Surrogate-model predictions

monoclinic hafnium dioxide (P21/c), lithium–oxygen defect pair (Li_i–O_Hf)
functional: ML-HSE06
remark: shallow levels aren't counted
E(1+/0) - E_VBM: 2.74 eV